Estimated by a model fitted to DFT

At the ML-predicted HSE level, As on Zr's site next to interstitial F in HfZrO4 in Pc (an ordered alloy) (remark: shallow levels aren't counted) shows a (0/2−) CTL above the VBM of 3.55 eV.